Surrogate-model predictions

[ML-estimated r2SCAN+rVV10] Fm-3m Pd(100) on Pnma CsPbBr3(010) (remark: this method failed a lab check: work of separation): ideal work of separation = 1.13 J/m^2
[ML-estimated r2SCAN+rVV10] P63/mmc PtSb(10-10) on Fm-3m Co2FeAl(110): ideal work of separation = 2.67 J/m^2
[ML-estimated r2SCAN+rVV10] cubic RbF(100) on top of cubic CdTe(110): ideal work of separation = 0.26 J/m^2
[ML-estimated r2SCAN+rVV10] hexagonal AlB₂(10-11) on top of monoclinic Ir₄Si₅(100): ideal work of separation = 2.38 J/m^2
[ML-estimated r2SCAN+rVV10] P63/mmc Cd(10-10) on Cmcm Sr3Sn2O7(100) (remark: this method failed a lab check: work of separation): ideal work of separation = 0.8 J/m^2
[ML-estimated r2SCAN+rVV10] P63/mmc Ru(10-10) on I4/mcm TiSb2(110): ideal work of separation = 3.59 J/m^2
[ML-estimated r2SCAN+rVV10] cubic Yb(111) on top of α-Al(100): ideal work of separation = 2 J/m^2
[ML-estimated r2SCAN+rVV10] cubic SrN₂O₆(110) on top of orthorhombic GeSe(001): ideal work of separation = 0.19 J/m^2
[ML-estimated r2SCAN+rVV10] orthorhombic V₃B₄(001) on top of tetragonal Sr₄As₂O(001) (remark: this method failed a lab check: work of separation): ideal work of separation = 1.33 J/m^2
[ML-estimated r2SCAN+rVV10] bcc Na(111) on top of fcc Au(111): ideal work of separation = 1.57 J/m^2
[ML-estimated r2SCAN+rVV10] fcc Au(111) on top of cubic NdB₆(111): ideal work of separation = 1.9 J/m^2
[ML-estimated r2SCAN+rVV10] Nb(110)/C54-type TiSi₂(001) (remark: this method has passed no lab check, and failed one on pairs that react): ideal work of separation = 4.27 J/m^2